Machine-learning estimates, not calculations

Formula  Symmetry  System  Functional  Migration barrier [eV]
GaSb  F-43m  Br migration by the interstitial mechanism, zinc-blende, charge +1  surrogate r2SCAN  1.05
zinc-blende ZnSe  #216  interstitial P diffusion, charge state +1  estimated HSE06  0.8
diamond-cubic germanium  #227  interstitial Ag diffusion, charge state 0  ML-r2SCAN  0.23
bixbyite scandium oxide  #206  interstitial Y diffusion, charge state +3  ML-estimated r2SCAN  2.13
θ-alumina  #12  interstitial Fe diffusion, charge state 0  ML-r2SCAN  0.17
C  Fd-3m  Ti migration by the interstitial mechanism, diamond-cubic, charge +2  ML-estimated HSE06  2.27
zircon-type ZrSiO4  #141  diffusion of O-site Br via O vacancies, charge state -1  estimated HSE06  4.29
garnet YAG  #230  interstitial B diffusion, charge state -1  ML-HSE06  1.32
MgO  Fm-3m  Re migration by the vacancy mechanism, rock-salt, on Mg's site, paired with a vacancy of Mg, charge +1  estimated r2SCAN  3.5
wurtzite zinc oxide  #186  interstitial In diffusion, charge state +3  ML-estimated HSE06  1.21
HfO2  Pca21  Lu migration by the interstitial mechanism, polar orthorhombic, charge +3  estimated r2SCAN  2.46
tetragonal zirconia  #137  interstitial Mo diffusion, charge state +4  ML-predicted r2SCAN  2.54